Within an ML model of a dielectric-dependent hybrid + spin-orbit coupling, the β-Ga2O3/β-Al0.75In0.5Ga0.75O3 heterojunction on a (001) β-Al0.5In0.25Ga1.25O3 substrate (remark: this method failed a lab check) is found to have a conduction band offset (β-Al0.75In0.5Ga0.75O3 relative to β-Ga2O3) of 0.1 eV.
the BaZrO3/K0.5Na0.5TaO3 heterojunction on a (001) PrScO3 substrate was studied in an ML model of a dielectric-dependent hybrid + spin-orbit coupling (remark: this method failed a lab check), where its conduction band offset (K0.5Na0.5TaO3 relative to BaZrO3) equals -1.2 eV.
the KNbO3/Ca0.5Pb0.5Hf0.5Ge0.5O3 heterojunction on a (001) PbHfO3 substrate was studied in an ML model of a dielectric-dependent hybrid + spin-orbit coupling (remark: this method failed a lab check), where its conduction band offset (Ca0.5Pb0.5Hf0.5Ge0.5O3 relative to KNbO3) equals 2.2 eV.
Within an ML model of a dielectric-dependent hybrid + spin-orbit coupling, the β-(In0.25Ga0.75)2O3/β-Al0.25In0.25Ga1.5O3 heterojunction on a (−201) β-AlIn0.25Ga0.75O3 substrate (remark: this method failed a lab check) is found to have a conduction band offset (β-Al0.25In0.25Ga1.5O3 relative to β-In0.5Ga1.5O3) of 0.3 eV.
Within an ML model of a dielectric-dependent hybrid + spin-orbit coupling, the Sr0.5Ca0.5HfO3/BiAlO3 heterojunction on a (001) LaAl0.75Ga0.25O3 substrate (remark: this method failed a lab check) is found to have a conduction band offset (BiAlO3 relative to Sr0.5Ca0.5HfO3) of -2.3 eV.
Within an ML model of a dielectric-dependent hybrid + spin-orbit coupling, the β-(Al0.75Ga0.25)2O3/β-(In0.125Ga0.875)2O3 heterojunction on a (010) β-Ga2O3 substrate (remark: this method failed a lab check) is found to have a conduction band offset (β-In0.25Ga1.75O3 relative to β-Al1.5Ga0.5O3) of -1.7 eV.
Within an ML model of a dielectric-dependent hybrid + spin-orbit coupling, the β-(Al0.75In0.25)2O3/β-Al0.75In0.25GaO3 heterojunction on a (001) β-Al0.25In0.25Ga1.5O3 substrate (remark: this method failed a lab check) is found to have a conduction band offset (β-Al0.75In0.25GaO3 relative to β-Al1.5In0.5O3) of -0.4 eV.
Within an ML model of a dielectric-dependent hybrid + spin-orbit coupling, the β-(Al0.75In0.25)2O3/β-Al0.5In0.25Ga1.25O3 heterojunction on a (001) β-Al0.75Ga1.25O3 substrate (remark: this method failed a lab check) is found to have a conduction band offset (β-Al0.5In0.25Ga1.25O3 relative to β-Al1.5In0.5O3) of -0.6 eV.